Surrogate-model predictions for possibly hypothetical materials (not first-principles results).

an ML model of a dielectric-dependent hybrid+SOC run on β-AlGa0.75In0.25O3/β-Al1.25In0.25Ga0.5O3 heterojunction, coherently strained to (010)-oriented β-Ga2O3 (remark: this method failed a lab check) finished: barrier height for holes going from β-AlIn0.25Ga0.75O3 to β-Al1.25In0.25Ga0.5O3 = 0.1 eV
ML-r2SCAN+rVV10 with HSE06 band edges run on Pnnm RuAs2(010)/Fm-3m GeTe(110), lattice match 2 finished: barrier height for holes going from RuAs2 to GeTe = -1.2 eV
ML-r2SCAN with hybrid band edges run on 4H-SiC/Er2Zr2O7 interface (remark: a learned potential made the glass; this method failed a lab check; 4f levels left out) finished: electron barrier height = 0.3 eV
ML-r2SCAN run on ordered CdSe0.8S0.2 in R3m, interchange of one S atom and one Se atom, charge: 0 finished: formation energy of a close antisite pair = 0.0 eV
ML-r2SCAN+rVV10 run on amorphous Ti57Pb43 oxide (remark: a learned potential made the glass) finished: mass density = 6.2 g/cc
ML-HSE06+SOC run on Ga0.5625In0.4375As/GaAs heterojunction, coherently strained to (110)-oriented Ge (remark: this method failed a lab check) finished: barrier height for electrons going from In0.4375Ga0.5625As to GaAs = 0.3 eV
ML-r2SCAN+rVV10 with HSE06 band edges run on R-3 TiNb3O6(10-11) covered by P4/nmm ZrSiSe(001) (remark: this method failed a lab check) finished: Φ_Bn = 0.7 eV
ML-r2SCAN run on HfTi3C2 in P-3m1, (10-12) surface finished: workfunction = 3.8 eV